Ac5U2S12 (C2/m) was studied in ML-r²SCAN+rVV10, where its magnetization M equals 0.135 Bohr magnetons per atom.
Within ML-r²SCAN+U, F6Ra2Sr (Immm, #71) is found to have a magnetization M of 0.000 Bohr magnetons per atom.
Cu6WAl2 (P-62m) was studied in ML-r²SCAN, where its magnetization M equals 0.000 Bohr magnetons per atom.
Al15As8Bi8Mn (C2, #5) was studied in ML-r²SCAN+rVV10, where its magnetization M equals 0.134 Bohr magnetons per atom.
PPtY2 (I4_1/amd, #141) was studied in ML-r²SCAN, where its magnetization M equals 0.000 Bohr magnetons per atom.
Within ML-HSE06, KLiSiTe4Zn (I222, #23) is found to have a magnetization M of 0.000 Bohr magnetons per atom.
Within ML-r²SCAN, Hf3N8Nb2Sc4Y (P4/mbm, #127) is found to have a magnetization M of 0.000 Bohr magnetons per atom.
Cd2La2O5 (Cmcm, #63) was studied in ML-r²SCAN, where its magnetization M equals 0.000 Bohr magnetons per atom.